Estimated by a model fitted to DFT

P4/mmm Ba2Nb5O9(001) on P63/mmc MoTe2(0001)
functional: ML-r2SCAN+rVV10
remark: this method failed a lab check: work of separation
work of separation per unit area: 0.79 J/m²

Fd-3m LaNi2(110) on Fm-3m TiC(100)
functional: ML-r2SCAN+rVV10
work of separation per unit area: 2.79 J/m²

B2 TbZn(111)/tetragonal ZrSiS(001) interface
functional: ML-r2SCAN+rVV10
work of separation per unit area: 1.87 J/m²

Pnma NiSi(111) on R-3m Y2C(0001)
functional: ML-r2SCAN+rVV10
work of separation per unit area: 3.33 J/m²

tetragonal Hf3Te2(001)/face-centered cubic Rh(111) interface
functional: ML-r2SCAN+rVV10
work of separation per unit area: 1.55 J/m²

trigonal Ti6O(0001)/trigonal Pr2O3(0001) interface
functional: ML-r2SCAN+rVV10
remark: this method failed a lab check: work of separation
work of separation per unit area: 2.29 J/m²

tetragonal TiH2(101)/orthorhombic Ca2SiO4(110) interface
functional: ML-r2SCAN+rVV10
remark: this method failed a lab check: work of separation
work of separation per unit area: 0.29 J/m²

rutile-type IrO2(100)/trigonal Ni2In3(10-10) interface
functional: ML-r2SCAN+rVV10
work of separation per unit area: 2.52 J/m²

Pa-3 ZnSe2(100) on Fm-3m BaS(100)
functional: ML-r2SCAN+rVV10
work of separation per unit area: 0.47 J/m²

MgO(001) covered by La(001)
functional: ML-r2SCAN+rVV10
remark: this method failed a lab check: a work of adhesion's change between two substrates
interface separation energy: 0.47 J/m²

MgCu2-type HfMo2(110)/WC-type ZrTe(10-10) interface
functional: ML-r2SCAN+rVV10
work of separation per unit area: 2.1 J/m²

L12 ThRh3(110)/orthorhombic FeAl3Si2(001) interface
functional: ML-r2SCAN+rVV10
work of separation per unit area: 4.96 J/m²

cubic FeNi3(111)/tetragonal BaSe3(100) interface
functional: ML-r2SCAN+rVV10
remark: this method failed a lab check: work of separation
work of separation per unit area: 2.32 J/m²

rhombohedral MgTiO3(0001)/β-TeO3(10-11) interface
functional: ML-r2SCAN+rVV10
work of separation per unit area: 1.31 J/m²

MoB2(01−12) covered by Cu(001)
functional: ML-r2SCAN+rVV10
remark: this method has passed no lab check, and failed one on pairs that react
interface separation energy: 3.38 J/m²

hexagonal MoP(10-10)/trigonal Ag2F(10-10) interface
functional: ML-r2SCAN+rVV10
work of separation per unit area: 1.41 J/m²

Tl(0001) on ZnTiO3(0001) (ilmenite structure)
functional: ML-r2SCAN+rVV10
remark: this method failed a lab check: a work of adhesion's change between two substrates
interface separation energy: 0.69 J/m²

hexagonal Hf(0001)/tetragonal Zr2Ni(211) interface
functional: ML-r2SCAN+rVV10
work of separation per unit area: 3.71 J/m²

tetragonal NbTe4(100)/face-centered cubic Rh(110) interface
functional: ML-r2SCAN+rVV10
work of separation per unit area: 2.4 J/m²

Ni2B(112) covered by Sb(0001)
functional: ML-r2SCAN+rVV10
remark: this method has passed no lab check, and failed one on pairs that react
interface separation energy: 1.95 J/m²

cubic C(111)/rhombohedral Ba3W2O9(11-20) interface
functional: ML-r2SCAN+rVV10
work of separation per unit area: 0.46 J/m²

cubic HfO2(111)/zircon-type ThSiO4(100) interface
functional: ML-r2SCAN+rVV10
work of separation per unit area: 1.89 J/m²

hexagonal V2AlC(0001)/trigonal Ti3O(10-11) interface
functional: ML-r2SCAN+rVV10
work of separation per unit area: 4.1 J/m²

hexagonal Zr(0001)/tetragonal Pt3Ge(112) interface
functional: ML-r2SCAN+rVV10
work of separation per unit area: 4.96 J/m²

P63/mmc NiSb(10-10) on P-421c Pd4Se(100)
functional: ML-r2SCAN+rVV10
work of separation per unit area: 2.93 J/m²

orthorhombic Pd2B(010)/orthorhombic NbB(001) interface
functional: ML-r2SCAN+rVV10
work of separation per unit area: 3.87 J/m²

hexagonal Ru(10-11)/cubic Rb2O(110) interface
functional: ML-r2SCAN+rVV10
remark: this method failed a lab check: work of separation
work of separation per unit area: 1.57 J/m²

monoclinic Nb2O5(100)/tetragonal SrCu2O2(100) interface
functional: ML-r2SCAN+rVV10
work of separation per unit area: 1.46 J/m²

orthorhombic perovskite SrNbO3(010)/orthorhombic Cr3C2(001) interface
functional: ML-r2SCAN+rVV10
work of separation per unit area: 3.56 J/m²

sulvanite-type Cu3TaTe4(100)/cubic perovskite KTaO3(110) interface
functional: ML-r2SCAN+rVV10
work of separation per unit area: 0.66 J/m²

hexagonal Mg(10-10)/cubic ZnSe(111)B interface
functional: ML-r2SCAN+rVV10
remark: this method failed a lab check: work of separation
work of separation per unit area: 1.06 J/m²

body-centered cubic Li(100)/tetragonal RuIn3(101) interface
functional: ML-r2SCAN+rVV10
remark: this method failed a lab check: work of separation
work of separation per unit area: 1.91 J/m²